Na3Ce2YSe6 (C2/m) by ML-r²SCAN shifted to the HSE06 gap → refractive index at 589 nm 2.2
rhombohedral PrAlO3(01-12) with a tetragonal Mo5Si3(100) overlayer by ML-r²SCAN+rVV10 → interface dipole 2.0 eV